Estimated by a model fitted to DFT

{"formula": "B1 ErAs(100) deposited on hexagonal WC(10-10)", "xc": "surrogate r²SCAN+rVV10", "work of separation W_sep [J m⁻²]": 2.38}
{"formula": "fcc Cu(111) deposited on trigonal TiS2(0001)", "xc": "surrogate r²SCAN+rVV10", "remark": "this method failed a lab check: work of separation", "work of separation W_sep [J m⁻²]": 1.57}
{"formula": "Fm-3m Pd(110) on Fm-3m PbS(100)", "xc": "surrogate r²SCAN+rVV10", "remark": "this method failed a lab check: work of separation", "work of separation W_sep [J m⁻²]": 1.99}
{"formula": "CuPd(110) coating on LaInO3(001) (orthorhombic perovskite type)", "xc": "surrogate r²SCAN+rVV10", "remark": "this method failed a lab check: a work of adhesion's change between two substrates", "work of separation W_sep [J m⁻²]": 1.58}
{"formula": "K(110) coating on WSi-terminated W5Si3(110) (W5Si3 type)", "xc": "surrogate r²SCAN+rVV10", "remark": "this method has passed no lab check, and failed one on pairs that react", "work of separation W_sep [J m⁻²]": 1.08}
{"formula": "P63/mmc Co(10-10) on P63/mmc Zr(10-10)", "xc": "surrogate r²SCAN+rVV10", "work of separation W_sep [J m⁻²]": 4.14}
{"formula": "rhombohedral LiPb(01-12) deposited on orthorhombic Pb3O4(100)", "xc": "surrogate r²SCAN+rVV10", "remark": "this method failed a lab check: work of separation", "work of separation W_sep [J m⁻²]": 1.63}
{"formula": "hexagonal Y5Ge3(0001) deposited on antifluorite Na2Te(111)", "xc": "surrogate r²SCAN+rVV10", "remark": "this method failed a lab check: work of separation", "work of separation W_sep [J m⁻²]": 0.97}
{"formula": "FeB-type TiB(001) deposited on cubic K2O(110)", "xc": "surrogate r²SCAN+rVV10", "remark": "this method failed a lab check: work of separation", "work of separation W_sep [J m⁻²]": 2.03}
{"formula": "cubic PbTiO3(110) deposited on orthorhombic Sb2Se3(100)", "xc": "surrogate r²SCAN+rVV10", "work of separation W_sep [J m⁻²]": 0.52}
{"formula": "trigonal ZrTe2(0001) deposited on rhombohedral Tl2O(0001)", "xc": "surrogate r²SCAN+rVV10", "remark": "this method failed a lab check: work of separation", "work of separation W_sep [J m⁻²]": 0.33}
{"formula": "hexagonal Tc(10-11) deposited on orthorhombic Si2N2O(100)", "xc": "surrogate r²SCAN+rVV10", "remark": "this method failed a lab check: work of separation", "work of separation W_sep [J m⁻²]": 3.06}